Machine-learning estimates, not calculations

{"compound": "silicon", "system": "first-neighbour pair formed by one Ni atom in an interstitial position and F at an interstitial site", "method": "surrogate HSE06", "binding energy of the complex formed via F_i(-1) + Ni_i(0) → F_i–Ni_i(-1) [eV]": 0.36}
{"compound": "zinc-blende GaAs", "space_group": "F-43m", "system": "Si on the Ga site next to a Li interstitial", "method": "ML-predicted HSE06", "binding energy (positive if they attract) (between neutral defects) [eV]": -0.13}
{"compound": "cubic diamond (C)", "system": "Bi in place of one C atom paired with a Cr interstitial", "method": "estimated HSE06", "defect-pair binding energy for Bi_C(-1) + Cr_i(+1) → Bi_C–Cr_i(0) [eV]": 2.95}
{"compound": "cubic BN", "system": "nearest-neighbor pair of interstitial Cu and As on the N site", "method": "surrogate HSE06", "binding energy of the complex formed via As_N(0) + Cu_i(0) → As_N–Cu_i(0) [eV]": 0.68}
{"compound": "diamond-cubic Ge", "system": "In in place of one Ge atom beside Ag substituting for Ge", "method": "ML-estimated HSE06", "fixed-charge binding energy for Ag_Ge(0) + In_Ge(-1) + h⁺ → Ag_Ge–In_Ge(0) [eV]": 0.79}
{"compound": "HfZrO4", "space_group": "Pc", "system": "substitutional Cd on the Hf site next to La occupying one Hf site, an ordered alloy", "method": "ML-estimated HSE06", "binding energy of the pair in charge state +1 [eV]": 0.88}
{"compound": "cubic BAs", "space_group": "F-43m", "system": "single Sn atom replacing B directly beside one Nb atom in place of a host B atom", "method": "ML-estimated HSE06", "neutral binding energy [eV]": 0.08}
{"compound": "4H-silicon carbide", "system": "Si-site vanadium neighboring Si-site Be", "method": "ML-estimated HSE", "binding energy (positive if they attract) (Be_Si(-1) + vanadium_Si(0) → Be_Si–vanadium_Si(-1)) [eV]": 1.14}
{"compound": "monoclinic HfO2", "system": "nearest-neighbour pair of Si substituting for O and Li at an interstitial site", "method": "estimated HSE06", "binding energy of the neutral pair [eV]": 2.75}
{"compound": "α-quartz SiO2", "system": "single Na interstitial as a nearest neighbour of an extra Li atom between lattice sites", "method": "ML-HSE06", "E_B (neutral) [eV]": 3.48}
{"compound": "wurtzite GaN", "system": "Ge on the Ga sublattice and K occupying one Ga site on neighbouring sites", "method": "estimated HSE06", "binding energy in the neutral charge state [eV]": 2.88}
{"compound": "bixbyite Y2O3", "system": "carbon at an oxygen site next to a chlorine atom at an interstitial site", "method": "surrogate HSE06", "neutral binding energy [eV]": 2.31}
{"compound": "Si2N2O", "space_group": "Cmc21", "system": "extra, interstitial Co atom beside I in place of one N atom", "method": "estimated HSE06", "binding energy (positive if they attract) (I_N(+2) + Co_i(+1) → I_N–Co_i(+3)) [eV]": -1.34}
{"compound": "zinc-blende InP", "system": "Na in place of one In atom beside substitutional Ga on the P sublattice", "method": "surrogate HSE06", "E_B (neutral) [eV]": 1.99}
{"compound": "cubic GaP", "system": "Ge_Ga substitutional defect paired with the O_P substitutional defect at nearest-neighbour distance", "method": "ML-predicted HSE06", "complex binding energy for total charge -2 [eV]": 1.29}
{"compound": "rhombohedral perovskite LaAlO3", "system": "Y on La's site next to interstitial H", "method": "surrogate HSE06", "defect-pair binding energy for Y_La(+1) + H_i(+1) → Y_La–H_i(+2) [eV]": 0.04}